* Pd2NbTa (R-3m), (10-14) slab: ML-r2SCAN tensile surface stress averaged over directions 2.57 N/m
* Mo3GaN (Pm-3m), (211) surface: ML-r2SCAN tensile surface stress averaged over directions 2.20 N/m
* Ni5CoZn3V2 (R3m), (11-20) slab: ML-r2SCAN tensile surface stress averaged over directions 2.37 N/m
* SrRh2B2 (Fddd), (111) surface: ML-r2SCAN tensile surface stress averaged over directions 1.51 N/m
* CaY2O2S2 (P2/m), (001) surface: ML-r2SCAN+rVV10 tensile surface stress averaged over directions 0.00 N/m
* Mn5MgO6 (P2_1), (100) slab: ML-r2SCAN tensile surface stress averaged over directions 0.88 N/m
* Ti9BaC6O6 (C2/m), (001) slab: ML-r2SCAN tensile surface stress averaged over directions 0.42 N/m
* NpBr2 (Fm-3m), (100) slab: ML-r2SCAN tensile surface stress averaged over directions 0.40 N/m
* In2RhCu (Cmcm), (010) slab: ML-r2SCAN tensile surface stress averaged over directions 1.69 N/m
* Ru9In6Hf6Sr4 (Fmm2), (001) slab: ML-r2SCAN tensile surface stress averaged over directions 0.78 N/m
* Au3RhTaLa3O10 (C2), (100) slab: ML-r2SCAN tensile surface stress averaged over directions 0.27 N/m
* IrAg7 (Fm-3m), (110) slab: ML-r2SCAN tensile surface stress averaged over directions 1.31 N/m
* PMn3 (P6_3/mmc), (10-11) slab: ML-r2SCAN tensile surface stress averaged over directions 0.31 N/m
* AgAlGeS4 (I-4), (110) surface: ML-r2SCAN tensile surface stress averaged over directions 0.24 N/m
* Mg7Mn2Ga3S2 (Fmm2), (110) surface: ML-r2SCAN tensile surface stress averaged over directions 0.64 N/m
* CrSrF6 (C2/m), (20-1) slab: ML-r2SCAN+U tensile surface stress averaged over directions 1.07 N/m
* SrNb2O6 (C2221), (011) surface: ML-r2SCAN tensile surface stress averaged over directions 0.07 N/m
* PdBaF6 (P-1), (1-10) slab: ML-r2SCAN tensile surface stress averaged over directions 0.82 N/m
* In3Zn5 (Pbam), (010) slab: ML-r2SCAN tensile surface stress averaged over directions 1.09 N/m
* InAuLa (Pnma), (001) slab: ML-r2SCAN tensile surface stress averaged over directions 1.02 N/m
* PdCo6Fe2GaLu2 (P4/mbm), (100) slab: ML-r2SCAN tensile surface stress averaged over directions 1.53 N/m
* olivine CdLiPO4, (101) slab: ML-r2SCAN tensile surface stress averaged over directions -0.34 N/m
* Nb2CuLaO7Br (P4/mmm), (101) slab: ML-r2SCAN tensile surface stress averaged over directions 0.67 N/m
* BiCo2YN (Cmcm), (112) slab: ML-r2SCAN tensile surface stress averaged over directions 1.13 N/m